A fitted model's guesses

With ML-r²SCAN, we obtain for MnSiP2 [Pna21] (300 K) a lattice thermal conductivity κ_pure of isotopically pure material of 22.9 W/(m K). With ML-r²SCAN, we obtain for VSF3 [I41/a] (temperature: 300) a mean κ_lat at 300 K with no phonon–isotope scattering (r2SCAN phonon BTE) of 1.40 W/(m K). Calculations on SmScS3 [R3] (300 K) with ML-r²SCAN+rVV10 yield a lattice thermal conductivity κ_pure of isotopically pure material of 2.66 W/(m K). With ML-r²SCAN, we obtain for CaZn(CO3)2 [R-3] a mean κ_lat at 300 K with no phonon–isotope scattering (r2SCAN phonon BTE) of 4.3 W/(m K). With ML-r²SCAN, we obtain for Y3GaTe6 [Cmc21] (300 K) a lattice thermal conductivity κ_pure of isotopically pure material of 1.56 W/(m K). Calculations on Sr3Ge2P4 [P21/c] (temperature: 300) with ML-r²SCAN+rVV10 yield a mean κ_lat at 300 K with no phonon–isotope scattering (r2SCAN phonon BTE) of 4.8 W/(m K). Calculations on NaGaSi7Al2 [P21/m] (temperature: 300) with ML-r²SCAN yield a mean κ_lat at 300 K with no phonon–isotope scattering (r2SCAN phonon BTE) of 6.4 W/(m K). Calculations on Cs4K6U5Br10Cl20 [C2/m] (at 300 K) with ML-r²SCAN+U+rVV10 yield a lattice thermal conductivity κ_pure of isotopically pure material of 0.37 W/(m K).